These calculated values have been blurred a little, so none is exact

approximate DFT (r2SCAN) gives Ca_i diffusion in monoclinic zirconium dioxide (q=+2) a migration energy for two-dimensional diffusion in the (-1 0 2) plane of 2.12 eV.

approximate DFT (r2SCAN) gives Pd migration by the interstitial mechanism in GaAs in F-43m (zinc-blende, charge 0) a 3D migration barrier of 0.44 eV.

approximate DFT (r2SCAN) predicts that Zr_i diffusion in fluorite-type calcium fluoride (q=+2, unpaired electrons: 2) (remark: r2SCAN's barrier changed by -0.58 eV from the smaller supercell to the larger, so it may not be converged in the cell's size; The lowest form's or the saddle's largest moves, in the smaller cell and then in HSE06, add up to over 0.8 Å, so HSE06's value is less sure) has a 3D migration barrier of 3.3 eV.

approximate DFT (r2SCAN) gives N_i diffusion in bulk 2H-tungsten diselenide (q=0, unpaired electrons: 1) a migration energy for two-dimensional diffusion in the (0 0 1) plane of 1.86 eV.